| Formula | Symmetry | System | Method | Remark | Result |
|---|---|---|---|---|---|
| Ni2CrAlS4 | I-4 | - | ML-HSE06 hybrid DFT | - | predicted band-gap energy 0.59 eV |
| W₂N (110) | I4₁/amd | - | ML-r2SCAN meta-GGA | - | electron work function 4.43 eV |
| CdTiS₃O₁₂ | R3c | - | ML-r2SCAN meta-GGA | - | total (electronic + ionic) dielectric constant 12.1 |
| Cu₄Ti₃ | R3̄ | - | ML-r2SCAN meta-GGA | - | unscreened plasma frequency 2.12 eV |
| Ga2Cu2NiPS7 | P21/c | - | ML-r2SCAN+rVV10 | - | m_h* 2.64 m₀ |
| LaSbO₄ (111̄) | P2/c | - | ML-r2SCAN meta-GGA | - | ionisation energy 6.79 eV |
| cubic Ag(110)/orthorhombic SrZnO₂(001) interface | - | - | ML-r2SCAN+rVV10 | this method failed a lab check | work of separation (WoS) 1.07 J/m2 |
| BaPtP₂O₈ | C2/c | - | ML-r2SCAN meta-GGA | without LO-TO splitting | highest-frequency Γ mode without LO–TO splitting 1189 1/cm |
| amorphous Sc76Sb24 oxynitride with 23% N | - | - | ML-r2SCAN meta-GGA | a learned potential made the glass | formation energy per atom -2.53 eV/atom |
| Al₃Be₂BS₈ | P4̄ | - | ML-r2SCAN meta-GGA | without LO-TO splitting | highest-frequency Γ mode without LO–TO splitting 644 1/cm |
| In | R3̄m | dilute Ag impurity | ML-r2SCAN+rVV10 | - | ΔH_sol (elemental solute reference) 0.43 eV |
| a-Ta₁₅.₇Ti₁₀.₄Hf₄.₆O₆₉.₃ | - | - | ML-r2SCAN meta-GGA | a learned potential made the glass | static dielectric constant ε_0 21.5 |
| Al₈La | I4/mmm | - | ML-r2SCAN meta-GGA | - | unscreened plasma frequency 6.07 eV |
| ZnCdSi₂As₄ | I4̄ | Cr incorporated on the Zn sublattice (Cr_Zn) | ML-HSE06 hybrid DFT | further charges may be stable | (0/1−) defect level above the top of the valence band 1.19 eV |
| Ru₂CaSr₃O₉ | P2₁/c | - | ML-r2SCAN meta-GGA | - | shear modulus 64 GPa |
| HfTiPb6O10 | Cmmm | - | ML-r2SCAN meta-GGA | - | CBM effective mass 0.50 m₀ |
| β-(Al₀.₇₅Ga₀.₂₅)₂O₃/β-Ga₂O₃ interface, pseudomorphic on β-Al₀.₇₅In₀.₅Ga₀.₇₅O₃(001) | - | - | an ML model of a dielectric-dependent hybrid + spin-orbit coupling | this method failed a lab check | E_c(second layer) - E_c(first layer) -1.23 eV |
| a-Hf₁₅.₆Zr₁₂Nb₄.₉O₆₇.₅ | - | - | ML-r2SCAN+rVV10 | a learned potential made the glass | mass density 7.25 g cm⁻³ |
| a-Si₂₉.₆Y₄.₄O₆₅.₉ | - | - | ML-HSE06 hybrid DFT | a learned potential made the glass | predicted energy gap including band tails 6.09 eV |
| YNdSr₂Li₂F₁₂ | P1 | - | ML-r2SCAN0 | 4f levels left out | predicted band-gap energy 7.71 eV |
| AuZrSr₂ (110) | Fm3̄m | - | ML-r2SCAN meta-GGA | - | surface formation energy 0.54 J/m2 |
| PtIr on amorphous ZrO2 | - | - | ML-r2SCAN meta-GGA | a learned potential made the glass; this method failed a lab check | effective metal work function 4.99 eV |
| VHTeS | R3m | - | ML-r2SCAN+rVV10 | - | CBM effective mass 0.91 m₀ |
| Li2AlHO2 | P-3m1 | - | ML-r2SCAN meta-GGA | - | high-frequency dielectric constant 3.11 |